Estimates, from a fitted model

Columns: ML-estimated heat of formation [eV per atom]; ML-estimated room-temperature thermal conductivity [W/(m K)]; ML-estimated Debye temperature [K]; ML-estimated linear thermal expansion coefficient [10⁻⁶/K]; ML-estimated bulk modulus [GPa]
Na₆NI₃ -0.91 0.96 210 30.6 21.5
P2/c ZrTa2NiO8 -2.96 3.10 470 6.9 191
ReCs₂Br₆ -1.27 0.56 110 35.5 12.8
HfCuO3 -2.59 4.06 390 5.8 129
F4̄3m Cu₁.₁₂Ir₀.₉₃₁Co₀.₀₄₉Sn₀.₉ -0.14 17.0 260 12.3 166
Eu2BaMnO5 -3.04 2.97 340 11.2 118
Pbam Sn₈Fe₂La -0.24 7.6 250 16.8 75
Li₀.₆₄In₁.₃₆ -0.22 54 200 26.3 39.8
CoAs₂.₇₇P₀.₁₅ -0.26 10.4 420 8.9 130
AlTb₂N₃ -1.70 3.31 450 7.8 154
Pb₂FeGd₂O₈ -2.25 2.04 330 8.6 148
CuS₂O₇ -1.31 3.12 320 14.8 24.6
SbTe -0.12 1.05 170 17.2 38.0
PCu2Br9 -0.45 0.92 120 27.6 11.0
Pb₂Y₂O₇ -2.36 1.76 410 10.0 163
Bi₂₁Cs₆Te₃₄Cl -0.38 0.59 140 20.4 27.4